A fitted model's guesses.

ML-r2SCAN+rVV10 run on YScSe3 (R3, rhombohedral) finished: modulus of rigidity (G) = 28 GPa